Formula & Space group & Theory & Result \\
\hline
GeTeH3PbF3 & P-1 & ML-r2SCAN meta-GGA & magnetic moment per atom 0.000 Bohr magnetons per atom \\
LaAsSe3 & Pnma & ML-r2SCAN+rVV10 & zone-center wavenumber ν_LO of the highest longitudinal mode 238 cm-1 \\